According to ML-r²SCAN, the (0001) facet of rhombohedral Bi₂Ga₂Ca₄Na₄N (R3̄m) has a WF of 2.34 eV.
At the ML-r²SCAN+rVV10 with HSE06 band edges level, the bismuth(011̄2)–1L-MoSe₂ interface (remark: this method failed a lab check) shows an n-type Schottky barrier height of 0.55 eV.
According to ML-r²SCAN+rVV10, the magnesium(0001)–1L-SnSe₂ interface has an ideal work of separation (unrelaxed) of 6.53 J/m^2.
At the ML-HSE level, Ba2Cd4Te3Se3S6 (C2) shows an optical dielectric constant of 6.75.
At the ML-r²SCAN level, the (112̄0) facet of rhombohedral Sc₄Ge₃ (R3̄) shows a WF of 3.61 eV.
At the ML model of an optimally tuned hybrid with spin-orbit coupling level, rhombohedral BeMgSr₂Se₄ (R3m) shows a predicted E_gap of 3.17 eV.
At the ML-r²SCAN+rVV10 level, amorphous aluminum silicon zirconium oxynitride (Si/(Al+Si+Zr) = 0.19, Zr/(Al+Si+Zr) = 0.17, N/(N+O) = 0.09) (remark: a learned potential made the glass) shows a tensile modulus of 140 GPa.
According to ML-r²SCAN+rVV10, amorphous Hf59Nb23Zr18 oxide (remark: a learned potential made the glass) has a tensile modulus of 131 GPa.